According to ML-r²SCAN, CuTa2Te4 (Pm, No. 6) has a D(EF) with spin-orbit interaction of 0.421 per eV per atom. According to ML-r²SCAN, In3Se2S2 (Fd-3m, No. 227) has a D(EF) with spin-orbit interaction of 0.239 per eV per atom. At the ML-r²SCAN level, Co3In (Pm-3m, No. 221) shows a D(EF) with spin-orbit interaction of 0.70 per eV per atom. According to ML-r²SCAN, SbAuZn (Imm2, No. 44) has a D(EF) with spin-orbit interaction of 0.257 per eV per atom. According to ML-r²SCAN, TiPt9In2 (P4/mmm, No. 123) has a D(EF) with spin-orbit interaction of 0.612 per eV per atom. According to ML-r²SCAN, La5IrAg2 (C2/c, No. 15) has a D(EF) with spin-orbit interaction of 0.97 per eV per atom. According to ML-r²SCAN, Sc2Pd5Au (I4/mmm, No. 139) has a D(EF) with spin-orbit interaction of 0.231 per eV per atom. According to ML-r²SCAN, La5Sc2Al6Ga5Ni2Ir4 (Amm2, No. 38) has a D(EF) with spin-orbit interaction of 0.552 per eV per atom.